According to ML-r2SCAN, a (0001)-oriented surface of ScTi2Ag18F36 (space group P6_3/mcm) has a surface energy σ of 0.29 J m⁻².